Calculated results with some random noise added

According to approximate HSE06, P on C's site next to P on C's site in diamond (remark: P_C–P_C(-1) has rearranged away from the named sites; the host may rearrange around P_C–P_C(-1); P_C–P_C(-2) has rearranged away from the named sites; the host may rearrange around P_C–P_C(-2)) has a (-1/-2) level measured from the valence band maximum of 4.7 eV.
At the approximate HSE06 level, a complex of N replacing an O atom and a vacancy on the O site in monoclinic ZrO2 (P21/c) (remark: at or just beyond a band edge in HSE06) shows a position of the -1/-2 level above the VBM of 5.53 eV.